These calculated values have been blurred a little, so none is exact

Within approximate DFT-HSE06, B on Si's site next to Mg on Si's site in alpha-quartz SiO2 [P3221] is found to have a (-1/-2) charge transition level above the VBM of 3.38 eV.
The In_{Hf}-Hᵢ complex in monoclinic hafnium oxide [No. 14] was studied in approximate DFT-HSE06, where its Eb for neutral defects (positive if bound) equals 5.02 eV.
The B_{Si}-P_{C} complex in 4H-silicon carbide [No. 186] was studied in approximate DFT-HSE06 (remark: B_Si–P_C(0) can rearrange into a lower defect), where its Eb for neutral defects (positive if bound) equals 4.06 eV.
The F_{O}-Hᵢ complex in alpha-quartz germanium dioxide was studied in approximate DFT-HSE06, where its Eb for neutral defects (positive if bound) equals 2.55 eV.
The Al_{Si}-N_{O} complex in tetragonal zirconium silicate [No. 141] was studied in approximate DFT-HSE06, where its Eb for (Al_{Si}-N_{O})⁻¹ formed from Al_{Si}⁻¹ + N_{O}⁰ (positive if bound) equals 0.01 eV.
The C_{O}-N_{O} complex in alpha-alumina was studied in approximate DFT-HSE06, where its (-1/-2) charge transition level above the VBM equals 5.06 eV.
The Ca_{Zr}-Y_{Zr} complex in baddeleyite (zirconia) was studied in approximate DFT-HSE06 (remark: the host may rearrange around Ca_Zr–Y_Zr(0); the host may rearrange around Ca_Zr(0)), where its Eb for (Ca_{Zr}-Y_{Zr})⁰ formed from Ca_{Zr}⁰ + Y_{Zr}⁰ (positive if bound) equals 1.79 eV.
Within approximate DFT-HSE06, the v_{O}-v_{Zr} complex in monoclinic HZO [No. 7] (ordered alloy phase) (remark: the host may rearrange around v_O–v_Zr(0); v_Zr(0) can rearrange into a lower defect; the host may rearrange around v_Zr(0); v_Zr can rearrange into a lower defect) is found to have an Eb for neutral defects (positive if bound) of 6.47 eV.
Within approximate DFT-HSE06, As on Ge's site next to C on Ge's site in diamond-cubic Ge [Fd-3m] is found to have a (0/-1) charge transition level above the VBM of 0.91 eV.
Within approximate DFT-HSE06, the Cu_{Zn}-Li_{Zn} complex in wurtzite zinc oxide (remark: Li_Zn probably holds its hole too weakly here) is found to have an Eb for n-type limit, EF = Ec (positive if bound) of -0.09 eV.
V_{Ti}-mediated Hf_{Ti} diffusion in rutile titanium dioxide (net charge -4) was studied in approximate DFT-r2SCAN, where its Em along [0 0 1] equals 2.3 eV.
The As_{Si}-Zn_{Si} complex in diamond cubic silicon [No. 227] was studied in approximate DFT-HSE06, where its Eb for (As_{Si}-Zn_{Si})⁺¹ formed from As_{Si}⁺¹ + Zn_{Si}⁰ (positive if bound) equals 0.13 eV.
Within approximate DFT-HSE06, C on N's site next to Zr on Al's site in wurtzite AlN [P63mc] is found to have a (+1/0) charge transition level above the VBM of 1.53 eV.
The Cᵢ-Cᵢ complex in cubic diamond (carbon) was studied in approximate DFT-HSE06, where its (+1/0) charge transition level above the VBM equals 0.21 eV.
Within approximate DFT-HSE06, the Cl_{O}-N_{O} complex in cuprite (cuprous oxide) (remark: Cl_O–N_O(-1) has rearranged away from the named sites; Cl_O–N_O can rearrange into a lower defect) is found to have an Eb for (Cl_{O}-N_{O})⁻¹ formed from Cl_{O}⁰ + N_{O}⁻¹ (positive if bound) of 0.58 eV.
The As_{B}-v_{B} complex in cubic boron arsenide was studied in approximate DFT-HSE06, where its Eb for neutral defects (positive if bound) equals 3.04 eV.